# ML estimates for materials that may not exist

With ML-r2SCAN meta-GGA, we obtain for CuB2H4C3 [P3112] a stiffness coefficient c13 of 21 GPa.
With ML-r2SCAN+rVV10, we obtain for Ba3Mg5Cd2InBi8 [I4mm] a stiffness coefficient c13 of 23 GPa.
With ML-r2SCAN meta-GGA, we obtain for V3Ir2Ca [P4/mmm] a stiffness coefficient c13 of 72 GPa.
Calculations on NaYS2 [R-3m] with ML-r2SCAN+rVV10 yield a stiffness coefficient c13 of 25 GPa.
Calculations on V2CuTiO6 [R3] with ML-r2SCAN+U and HSE06 yield a stiffness coefficient c13 of 129 GPa.
With ML-r2SCAN meta-GGA, we obtain for AuAsOSe [P21] a stiffness coefficient c13 of 10 GPa.
Calculations on LaAgPb [P63mc] with ML-r2SCAN meta-GGA yield a stiffness coefficient c13 of 37 GPa.
With ML-r2SCAN meta-GGA, we obtain for Ta3Ti4Nb4CuTc6 [Pmmm] a stiffness coefficient c13 of 145 GPa.